Sn17.5Al10.3Zn8Ga2.3O61.9 glass
functional: ML-r²SCAN+rVV10
remark: a learned potential made the glass
Young's modulus of elasticity: 131 GPa